# Predictions of a model fitted to DFT for materials that may not exist (not first-principles results)

compound; space group; case; functional; remark; result
CdNa2K2SbAs; R3m; -; ML-DFT-HSE06; -; estimated VBM–CBM gap 0.96 eV
Ti5Sc5Ge8; Pnma; -; ML-DFT-r2SCAN; -; bulk modulus B 112 GPa
GaInTi4ZrC3; R3m; -; ML-DFT-r2SCAN; -; Drude plasma energy ħΩ_p 3.51 eV
Fe17Dy2N3(10-17); R-3m; -; ML-RPBE; -; DFT-RPBE adsorption energy E_ads of C 1.27 eV
Sm16Nd16Se2S15O15; C2; -; ML-DFT-r2SCAN; -; E_f -2.71 eV per atom
Ru(0001) on La-ended La2SiO5(010) (X1 oxyorthosilicate structure); -; -; ML-r2SCAN+rVV10; this method failed a lab check; work of interfacial separation per unit area 1.18 J m⁻²
HfSrS3; I4/mcm; (Hf_Sr + Sr_Hf) defect complex, charge: 0; ML-DFT-r2SCAN; -; ΔE for site exchange of a nearby atom pair 3.09 eV
HgxCd1−xS (x = 0.6875)–Hg0.0625Mg0.9375S0.8125Te0.1875 heterointerface, (001) orientation, at the in-plane lattice constant of ZnSe0.5625Te0.4375; -; -; ML-HSE06 with spin–orbit coupling; this method failed a lab check; VBM of Hg0.6875Cd0.3125S relative to Hg0.0625Mg0.9375S0.8125Te0.1875 0.33 eV
β-Al0.25In0.5Ga1.25O3–β-(AlxGa1−x)2O3 (x = 0.125) heterointerface, (−201) orientation, at the in-plane lattice constant of β-Ga2O3; -; -; an ML model of a dielectric-dependent hybrid with spin–orbit coupling; this method failed a lab check; CBM of β-Al0.25Ga1.75O3 relative to β-Al0.25In0.5Ga1.25O3 0.22 eV
a-(ZnO)0.675(In2O3)0.205(SnO2)0.12; -; -; ML-r2SCAN+rVV10; a learned potential made the glass; modulus of elasticity in tension 104 GPa
Ge30H28S2; P-1; -; ML-r2SCAN+rVV10; -; E_f 0.05 eV per atom
AlxGa1−xSb (x = 0.5)–In0.75Al0.0625Ga0.1875As0.375Sb0.625 heterointerface, (110) orientation, at the in-plane lattice constant of In0.75Al0.25As; -; -; ML-HSE06 with spin–orbit coupling; this method failed a lab check; CBM of In0.75Al0.0625Ga0.1875As0.375Sb0.625 relative to Al0.5Ga0.5Sb -0.55 eV
Ti4Li2O9; C2/m; O self-interstitial (O(i)); ML-r2SCAN with HSE06 band edges; further charges may be stable; ε(+/0) − Ev 1.68 eV
SrNiAu11; C2/m; -; ML-DFT-r2SCAN; -; bulk modulus B 125 GPa
Rb2P2; P63/mmc; -; ML-r2SCAN and r2SCAN+rVV10; -; high-frequency dielectric constant 5.31
TiZn3 on β-Ga2O3(001); -; -; ML-DFT-r2SCAN; -; specific interfacial energy -0.86 J m⁻²
Pm2Eu; I4/mmm; (103) surface; ML-DFT-r2SCAN; -; work function φ 3.10 eV
GdP5; P21/m; Gd self-interstitial (Gd(i)); ML-DFT-HSE06; further charges may be stable; ε(+/0) − Ev 0.69 eV
I41md TaAs(001)/Pm-3m BaSnO3(100) contact; -; -; ML-r2SCAN+rVV10 with HSE06 band edges; this method failed a lab check; electron injection barrier -0.78 eV
Ba3AsS2O10; Cmc21; -; ML-DFT-r2SCAN; -; CBM effective mass 7.9 mₑ
Pb2Sb2Te3; R-3m; (01-15) surface; ML-r2SCAN+rVV10; -; surface energy σ 0.35 J m⁻²
Na2AlCO7P; P1; -; ML-DFT-r2SCAN; -; isotope-pure κph at T = 300 K, averaged over directions (BTE, r2SCAN) 1.95 W/(m K)
ZnAuTi; P-62m; -; ML-DFT-r2SCAN; -; estimated VBM–CBM gap 0.00 eV
amorphous Al58Hf42 oxynitride with 50% N; -; -; ML-r2SCAN+rVV10; a learned potential made the glass; modulus of elasticity in tension 173 GPa
Na3VSe4; I-43m; Na migration by the vacancy mechanism, charge: 1, path: the easiest; ML-r2SCAN on a learned potential's paths; -; migration energy 0.21 eV
ZnYAsO; P4/nmm; Li on the Zn site (Li(Zn)); ML-DD-RSH-CAM; further charges may be stable; ε(0/-) − Ev 0.00 eV
Al2Mg3Ge3P8; P-4; -; ML-DFT-r2SCAN; -; high-frequency dielectric constant 8.3
Mg2ZrZn; P4mm; neutral Zn vacancy, Zn-rich; ML-DFT-r2SCAN; -; energy of formation 1.26 eV
PdTe2/GeS monolayer contact; -; -; ML-r2SCAN+rVV10; -; unrelaxed work of separation W_sep 0.34 J m⁻²
In0.375Ga0.625As/Al0.9375Ga0.0625As0.0625Sb0.9375 on GaSb(001); -; -; ML-HSE06 with spin–orbit coupling; this method failed a lab check; CBM of Al0.9375Ga0.0625As0.0625Sb0.9375 relative to In0.375Ga0.625As 1.32 eV
ZnGeO3; R-3; missing Zn atom (v(Zn)); ML-DFT-HSE06; further charges may be stable; ε(0/-) − Ev 1.18 eV
a-Si0.87Ta0.13O0.279N1.19; -; -; ML-r2SCAN+rVV10; a learned potential made the glass; modulus of elasticity in tension 206 GPa